Estimated by a model fitted to DFT

3C-SiC, Zn(C)-Pt(C) associate by ML-estimated HSE -> binding energy (positive if they attract) (Pt_C(+1) + Zn_C(-1) → Pt_C–Zn_C(0)) 1.81 eV
β-Ga2O3 [C2/m], Be on Ga's site next to Y on Ga's site by ML-predicted HSE -> binding energy (positive if they attract) (Fermi level at mid-gap) 0.26 eV
bixbyite In2O3 [Ia-3], Re on In's site next to interstitial F by surrogate HSE -> binding energy (positive if they attract) (Fermi level at mid-gap) 1.09 eV
beta-Si3N4 [P63/m], Be on Si's site next to a vacancy of N by estimated HSE -> binding energy (positive if they attract) (Be_Si(-2) + v_N(-1) → Be_Si–v_N(-3)) -0.99 eV